{"formula": "Rb₂KTlCl₆", "sg": "P2₁/c, #14", "xc": "ML-HSE06", "predicted E_g [eV]": 3.89}
{"formula": "Sr₇ScRh₈Se₈O₄₈", "sg": "C2, #5", "xc": "ML-HSE06", "predicted E_g [eV]": 1.00}